Estimated by a model fitted to DFT

| compound | theory | remark | W_sep [J/m2] |
|---|---|---|---|
| P6̄m2 MoP(101̄1)/Im3̄m Na(110) interface | ML-r2SCAN+rVV10 | - | 1.41 |
| Im-3m Ta(111) on P-3m1 CaZn2P2(0001) | ML-r2SCAN+rVV10 | this method failed a lab check: work of separation | 3.09 |
| P-6m2 MoP(0001) on Pm-3m SrMg(100) | ML-r2SCAN+rVV10 | - | 2.53 |
| Co(0001) on IrO₂(110) | ML-r2SCAN+rVV10 | this method has passed no lab check, and failed one on pairs that react | 2.96 |
| Cmc2₁ MoP₂(010)/Fm3̄m Al(111) interface | ML-r2SCAN+rVV10 | - | 1.59 |
| P4₁2₁2 Ti₅Si₄(100)/Cmmm Ta₅B₆(010) interface | ML-r2SCAN+rVV10 | - | 4.57 |
| Fm3̄m ThN(111)/Cmcm InI(001) interface | ML-r2SCAN+rVV10 | this method failed a lab check: work of separation | 1.43 |
| P4/mbm V₃B₂(110)/Pm3̄m Ti₃AlC(110) interface | ML-r2SCAN+rVV10 | - | 5.53 |
| Fd3̄m ZrMo₂(100)/Fm3̄m KBr(100) interface | ML-r2SCAN+rVV10 | this method failed a lab check: work of separation | 0.68 |
| P6/mmm ZrB₂(101̄1)/P4/mmm TiAlN₂(001) [rock salt (100)] interface | ML-r2SCAN+rVV10 | - | 2.93 |
| Pnma PtGe(001) on Pnma Cr3C2(001) | ML-r2SCAN+rVV10 | - | 3.04 |
| Fd3̄m LuRh₂(100)/P3̄m1 Sb₂Te(0001) interface | ML-r2SCAN+rVV10 | - | 2.51 |